Estimated by a model fitted to DFT

ZnCN2 (110) [I-42d] covered by HfRu (110) [Pm-3m]; ML-predicted r2SCAN+rVV10 (remark: this method failed a lab check: work of separation); work of interfacial separation: 1.58 J m-2
BaHCl (001) [P4/nmm] covered by HgF2 (100) [Fm-3m]; ML-predicted r2SCAN+rVV10; work of interfacial separation: 0.9 J m-2
Pd (111) [Fm-3m] covered by ScGe2 (010) [Cmcm]; ML-predicted r2SCAN+rVV10; work of interfacial separation: 4.01 J m-2
BeO (11−20)/Fe (110) interface; ML-predicted r2SCAN+rVV10 (remark: this method failed a lab check: a work of adhesion's change between two substrates); work of separation (WoS): 1.18 J m-2
TiSi (210) [Pnma] covered by ScPt (110) [Pm-3m]; ML-predicted r2SCAN+rVV10; work of interfacial separation: 2.63 J m-2
N-terminated tungsten carbide-type TaN (10−12)/Rh (111) interface; ML-predicted r2SCAN+rVV10 (remark: this method has passed no lab check, and failed one on pairs that react); work of separation (WoS): 2.8 J m-2
Im-3m Fe(100) on Fm-3m CrN(100); ML-predicted r2SCAN+rVV10 (remark: this method failed a lab check: work of separation); work of interfacial separation: 3.63 J m-2
TaN (100) [Fm-3m] covered by AlB2 (0001) [P6/mmm]; ML-predicted r2SCAN+rVV10; work of interfacial separation: 3.38 J m-2
YCu5 (0001) [P6/mmm] covered by TaRu (101) [P4/mmm]; ML-predicted r2SCAN+rVV10; work of interfacial separation: 3.82 J m-2
YNi2 (111) [Fd-3m] covered by ZrSiS (001) [P4/nmm]; ML-predicted r2SCAN+rVV10; work of interfacial separation: 2.19 J m-2
Fm-3m Pd(100) on I-4 ZnGa2Te4(001); ML-predicted r2SCAN+rVV10 (remark: this method failed a lab check: work of separation); work of interfacial separation: 2.14 J m-2
NdPdBi (100) [F-43m] covered by Mo2N (001) [I41/amd]; ML-predicted r2SCAN+rVV10 (remark: this method failed a lab check: work of separation); work of interfacial separation: 2.11 J m-2